Surrogate-model predictions

At the ML-r2SCAN+rVV10 level, P4/mbm Ta3B2(110) on P42/mnm TaO2(100) shows a work of separation of 2.94 J/m².
According to ML-r2SCAN+rVV10, P63/mmc Ti (0001)/P-62m TaN (10-10) has a work of separation of 6.48 J/m².
At the ML-r2SCAN+rVV10 level, Fm-3m TbAs(100) on P63/mmc Ru(0001) shows a work of separation of 2.76 J/m².
According to ML-r2SCAN+rVV10, Cmcm YSi (001)/P-1 HfZrO4 (001) [baddeleyite (001)] (remark: this method failed a lab check: work of separation) has a work of separation of 1.76 J/m².
According to ML-r2SCAN+rVV10, R-3m Y2C (0001)/P4/mcc NbTe4 (100) has a work of separation of 2.2 J/m².
At the ML-r2SCAN+rVV10 level, P-3m1 HfTe2(0001) on P4/nmm AgLaOS(001) (remark: this method failed a lab check: work of separation) shows a work of separation of 0.71 J/m².
According to ML-r2SCAN+rVV10, C2/m TaAs2(20-1) on P6/mmm VB2(10-11) has a work of separation of 2.17 J/m².
At the ML-r2SCAN+rVV10 level, Pm-3m RuAl (100)/Fm-3m HoS (100) shows a work of separation of 2.97 J/m².
At the ML-r2SCAN+rVV10 level, Pm-3m ThRh3 (111)/P-3m1 CaMg2As2 (0001) (remark: this method failed a lab check: work of separation) shows a work of separation of 1.76 J/m².
At the ML-r2SCAN+rVV10 level, I4/mcm Ta2Si (112)/Fm-3m Ir (111) shows a work of separation of 5.18 J/m².
According to ML-r2SCAN+rVV10, P63/mmc AuSn(10-10) on I41/amd ThCl4(101) (remark: this method failed a lab check: work of separation) has a work of separation of 0.29 J/m².
According to ML-r2SCAN+rVV10, R-3m KNdTe2 (10-14)/Fm-3m KI (110) has a work of separation of 0.3 J/m².
At the ML-r2SCAN+rVV10 level, I4/mmm WSi2 (001)/Im-3m Li (100) shows a work of separation of 2.39 J/m².
At the ML-r2SCAN+rVV10 level, P63/mmc Hf(0001) on P42/mnm ZnF2(100) (remark: this method failed a lab check: work of separation) shows a work of separation of 3.16 J/m².
According to ML-r2SCAN+rVV10, P6/mmm AlB2 (10-12)/Fm-3m NiO (100) (remark: this method failed a lab check: work of separation) has a work of separation of 1.88 J/m².
According to ML-r2SCAN+rVV10, R-3 CaMgC2O6 (10-14)/R-3 MgPdF6 (01-12) has a work of separation of 0.61 J/m².
According to ML-r2SCAN+rVV10, P6222 NbSi2(10-10) on Pm-3m ErMg(111) has a work of separation of 3.15 J/m².
At the ML-r2SCAN+rVV10 level, I4/m Nb5Se4(100) on Immm Nb3B4(001) shows a work of separation of 1.82 J/m².
At the ML-r2SCAN+rVV10 level, TiN (001) deposited on LiYF4 (112) (remark: this method failed a lab check: a work of adhesion's change between two substrates) shows a work of separation of 1.02 J/m².
According to ML-r2SCAN+rVV10, Pnnm RuP2(101) on Cmce Ba2PdF6(100) has a work of separation of 1.07 J/m².
According to ML-r2SCAN+rVV10, Im-3m K (100)/Fm-3m Ni (111) has a work of separation of 0.92 J/m².
According to ML-r2SCAN+rVV10, C2/m TaSb2(10-1) on R-3m Sb2Te2Se(0001) (remark: this method failed a lab check: work of separation) has a work of separation of 0.3 J/m².
According to ML-r2SCAN+rVV10, Fm-3m Pt (100)/P213 ZrOS (100) (remark: this method failed a lab check: work of separation) has a work of separation of 2.59 J/m².
At the ML-r2SCAN+rVV10 level, Pm-3m Ti3AlC (100)/C2/m Ni3Sn4 (001) shows a work of separation of 3.32 J/m².
According to ML-r2SCAN+rVV10, P4/mmm NbIr (101)/Pnna BiNbO4 (100) (remark: this method failed a lab check: work of separation) has a work of separation of 2.49 J/m².
At the ML-r2SCAN+rVV10 level, Fm-3m HfC(100) on Fm-3m Ir(100) shows a work of separation of 4.1 J/m².
According to ML-r2SCAN+rVV10, Sr (001) deposited on Sr-terminated SrVO3 (001) (remark: this method has passed no lab check, and failed one on pairs that react) has a work of separation of 0.88 J/m².
At the ML-r2SCAN+rVV10 level, Fm-3m Pb(100) on Im-3m Li(100) shows a work of separation of 1.44 J/m².
At the ML-r2SCAN+rVV10 level, I4/mcm Mo2B (101)/P-3m1 PtTe2 (0001) shows a work of separation of 2.15 J/m².
According to ML-r2SCAN+rVV10, Fm-3m Co2FeAl (100)/P63/mmc Ti (10-11) has a work of separation of 5.7 J/m².
According to ML-r2SCAN+rVV10, P63/mmc Ru(10-10) on I41/amd ScVO4(101) (remark: this method failed a lab check: work of separation) has a work of separation of 1.61 J/m².
At the ML-r2SCAN+rVV10 level, C2/c Pd5B2 (100)/Ima2 Ca2Al2O5 (010) (remark: this method failed a lab check: work of separation) shows a work of separation of 1.36 J/m².